Machine-learning estimates for real and hypothetical materials (not calculations):

When a pair of As_Ba and Ba_As antisite defects in BaAsF5 [#2] (charge: 0) is calculated with ML-r2SCAN+rVV10, the energy to exchange two nearby atoms is 1.97 eV.

When YSc3Ti5Nb [P63/mmc] is calculated with ML-r2SCAN meta-GGA, the predicted band gap is 0.00 eV.

We ran ML-r2SCAN meta-GGA on HfGe2 on ZnTe(110) and found that its interface energy is 0.69 J/m².

When PbZrO3 (lead zirconate) [#221] is calculated with ML-r2SCAN meta-GGA, the shear modulus is 86 GPa.